# A fitted model's guesses (not simulated directly)

Task: estimate the ML-r2SCAN+rVV10 result for Sr2N2Se (space group C2/c).
Answer: dE_g/dP -9 meV/GPa

Q: What does ML-r2SCAN meta-GGA give for GaZr2Ir2Cd3 (space group Amm2)?
A: The elastic tensor component C12 is 108 GPa.

Task: estimate the ML-r2SCAN+rVV10 shifted to the HSE06 gap result for Na3InSb2 (space group P21).
Answer: n (E ∥ c, λ = 589 nm) 4.0

Task: estimate the ML-r2SCAN meta-GGA result for Hf7Pd (space group P-6m2).
Answer: elastic tensor component C33 189 GPa

Task: estimate the ML-r2SCAN meta-GGA result for the (11-20) surface of CaB9C (space group R-3m).
Answer: predicted forbidden gap width at the crystal surface 0.3 eV

Task: estimate the ML-r2SCAN meta-GGA result for Cu4S5 (space group Immm).
Answer: T_vis of a 10 nm film 68 %

Task: estimate the ML-r2SCAN+rVV10 result for Ga2CuTe4 (space group P6/mmm).
Answer: maximum magnetic moment on an individual atom 0.18 μB

Task: estimate the ML-r2SCAN meta-GGA result for MnCoSn (space group P4/nmm).
Answer: λ × ρ0 18 ×10⁻¹⁶ Ω m²

Q: What does ML-HSE06 with spin–orbit coupling give for the Hg0.6875Cd0.3125S0.8125Se0.1875–In0.5Al0.5As0.625Sb0.375 heterointerface on AlSb(110)?
A: The predicted energy gap of Hg0.6875Cd0.3125S0.8125Se0.1875 is 0.37 eV.

Q: What does ML-r2SCAN+rVV10 give for C14H20MnN2O10 (space group P-1)?
A: The energy separation to the next valence band of the same spin is 0.22 eV.

Q: What does ML-r2SCAN+rVV10 with HSE06 band edges give for CaCrO4(100) on WS2(0001)?
A: The conduction-band edge of CaCrO4 above that of WS2 is -0.9 eV.

Q: What does ML-r2SCAN meta-GGA give for LaMo3Pd12RuPt7 (space group R3)?
A: The crystal density is 14 g/cm3.